Estimated by a model fitted to DFT

ML-r2SCAN+rVV10 predicts that a Cr2AlC (10-10)/Ni3Se2 (10-11) junction has a work per unit area to separate the interface into two free surfaces of 1.5 J m⁻². ML-r2SCAN+rVV10 predicts that a MgAg (100)/ScPt3 (100) junction has a work per unit area to separate the interface into two free surfaces of 3.6 J m⁻². ML-r2SCAN+rVV10 gives a Pm (0001)/TiH2 (112) junction a work per unit area to separate the interface into two free surfaces of 2.3 J m⁻². ML-r2SCAN+rVV10 gives P4/mmm Ba2Nb5O9(001) on R-3 Y6WO12(11-20) (remark: this method failed a lab check: work of separation) a work per unit area to separate the interface into two free surfaces of 1.4 J m⁻². ML-r2SCAN+rVV10 gives a SrPd2 (110)/trigonal SiO2 (01-11) junction (remark: this method failed a lab check: work of separation) a work per unit area to separate the interface into two free surfaces of 1.8 J m⁻². ML-r2SCAN+rVV10 gives a RuAs2 (001)/Rb2Te (111) junction a work per unit area to separate the interface into two free surfaces of 0.6 J m⁻². ML-r2SCAN+rVV10 predicts that an Au2O3 (110)/RbNdSe2 (0001) junction has a work per unit area to separate the interface into two free surfaces of 1 J m⁻². ML-r2SCAN+rVV10 gives a Fe2O3 (10-11)/GaF3 (01-12) junction a work per unit area to separate the interface into two free surfaces of 0.9 J m⁻².